Compound  Functional  Remark  n-type Schottky barrier [eV]
P63/mmc Mg(10-11) on Cmcm SnSe(010)  ML-r2SCAN+rVV10 with HSE06 band edges  this method failed a lab check  -0.03
Cr (110) (Im3̄m) contact on Zn₂SnO₄ (100) (Imma) [spinel (110)]  ML-r2SCAN+rVV10 with HSE06 band edges  this method failed a lab check  -0.11
Pm-3m ZrRh3(100) on Pna21 MgGeN2(010)  ML-r2SCAN+rVV10 with HSE06 band edges  this method failed a lab check  1.80
Ti₂AlC (0001) (P6₃/mmc) contact on SrAgP (101̄0) (P6̄2m)  ML-r2SCAN+rVV10 with HSE06 band edges  this method failed a lab check  -0.13
ZrSi₂ (001) (Cmcm) contact on BaZrO₃ (100) (Pm3̄m)  ML-r2SCAN+rVV10 with HSE06 band edges  this method failed a lab check  1.24
LaCd (110) (Pm3̄m) contact on BaS (100) (Fm3̄m)  ML-r2SCAN+rVV10 with HSE06 band edges  this method failed a lab check  0.15
Pm-3m LaB6(111) on R-3c Al2O3(0001)  ML-r2SCAN+rVV10 with HSE06 band edges  this method failed a lab check  4.26
Al (111) (Fm3̄m) contact on SiO₂ (100) (P4₁2₁2)  ML-r2SCAN+rVV10 with HSE06 band edges  this method failed a lab check  2.97
Ir (111) (Fm3̄m) contact on Zn₂AsN₃ (100) (Cmc2₁)  ML-r2SCAN+rVV10 with HSE06 band edges  this method failed a lab check  1.18
Pmmn CuTe(001) on P21/m ZrS3(001)  ML-r2SCAN+rVV10 with HSE06 band edges  this method failed a lab check  0.39
ThTe (110) (Pm3̄m) contact on Pr₂O₃ (100) (Ia3̄)  ML-r2SCAN+rVV10 with HSE06 band edges  this method failed a lab check; 4f levels left out  0.62
MoP₂ (010) (Cmc2₁) contact on AgScO₂ (011̄2) (R3̄m)  ML-r2SCAN+rVV10 with HSE06 band edges  this method failed a lab check  1.20
R3m NiS(11-20) on Cmce BaB2Se6(001)  ML-r2SCAN+rVV10 with HSE06 band edges  this method failed a lab check  1.75
Pm-3m RuAl(100) on F-43m BAs(100)  ML-r2SCAN+rVV10 with HSE06 band edges  this method failed a lab check  1.32
P63/mmc C(0001) on P213 RuSi(100)  ML-r2SCAN+rVV10 with HSE06 band edges  this method failed a lab check  0.46
P-62m TaN(10-10) on Pnna SiWS4(010)  ML-r2SCAN+rVV10 with HSE06 band edges  this method failed a lab check  0.66
YSi (010) (Cmcm) contact on CaGa₄O₇ (201̄) (C2/c)  ML-r2SCAN+rVV10 with HSE06 band edges  this method failed a lab check  0.29
Nb₅N₆ (0001) (P6₃/mcm) contact on Na₂S (111) (Fm3̄m)  ML-r2SCAN+rVV10 with HSE06 band edges  this method failed a lab check  0.01
Ti (0001) (P6₃/mmc) contact on AlF₃ (011̄2) (R3̄c)  ML-r2SCAN+rVV10 with HSE06 band edges  this method failed a lab check  3.10
R-3c LaCuO3(01-12) on Fm-3m BaS(100)  ML-r2SCAN+rVV10 with HSE06 band edges  this method failed a lab check  2.08
Mg (101̄0) (P6₃/mmc) contact on Al₂O₃ (0001) (R3̄c)  ML-r2SCAN+rVV10 with HSE06 band edges  this method failed a lab check  3.42
Cu (111) (Fm3̄m) contact on Li₃P (0001) (P6₃/mmc)  ML-r2SCAN+rVV10 with HSE06 band edges  this method failed a lab check  0.04
IrO₂ (110) (P4₂/mnm) contact on Bi₂Se₃ (0001) (R3̄m)  ML-r2SCAN+rVV10 with HSE06 band edges  this method failed a lab check  -0.39
AuSn₄ (010) (Ccce) contact on Cs₂ZrCl₆ (110) (Fm3̄m), coincidence cell 2  ML-r2SCAN+rVV10 with HSE06 band edges  this method failed a lab check  0.89